At the ML-r2SCAN+rVV10 shifted to the HSE06 gap level, CsTlSnCl6 [P312] shows an optical birefringence (λ → ∞) of 0.0218. According to ML-r2SCAN shifted to the HSE06 gap, Lu2HC4NO12 [P21/m] has an optical birefringence (λ → ∞) of 0.212. At the ML-r2SCAN+rVV10 shifted to the HSE06 gap level, Al1 Be2 Cl10 In1 [C2] shows an optical birefringence (λ → ∞) of 0.0230. According to ML-r2SCAN+rVV10 shifted to the HSE06 gap, C20H15NO3 [P-1] has an optical birefringence (λ → ∞) of 0.46. According to ML-r2SCAN shifted to the HSE06 gap, Rh2 S3 Sn3 [R-3] has an optical birefringence (λ → ∞) of 0.0210. According to ML-r2SCAN shifted to the HSE06 gap, Ca3 O6 Rh1 Y1 [R-3c] has an optical birefringence (λ → ∞) of 0.111. At the ML-r2SCAN shifted to the HSE06 gap level, ZrO(SO4) [C2/c] shows an optical birefringence (λ → ∞) of 0.163. At the ML-r2SCAN shifted to the HSE06 gap level, La1 Na3 O6 P2 [P-3m1] shows an optical birefringence (λ → ∞) of 0.046.